# Machine-learning estimates for materials that may not exist (not calculations)

ML-HSE06 predicts that YPdRuO5 [P2_1/c] has an estimated band gap of 1.30 eV. ML-GW (G₀W₀@r2SCAN) predicts that Mn2ZnAl6Sb6Te3 [R3m] has an estimated band gap of 1.81 eV. ML-HSE06 predicts that Al(OH)2F [P2_1/c] has an estimated band gap of 7.88 eV. ML-HSE06 predicts that CaY2TiP4 [P2/m] has an estimated band gap of 0.00 eV. ML-PBE0 predicts that OsO3F2 [P2_1/c] has an estimated band gap of 5.01 eV. ML-HSE06 gives Rb2Sc3CrPdSeS6 [Fddd] an estimated band gap of 0.93 eV. ML-HSE06 gives KTaCl2F4 [P4_2/mcm] an estimated band gap of 5.80 eV. ML-HSE06 gives Ca3OCl4 [P2_13] an estimated band gap of 6.36 eV.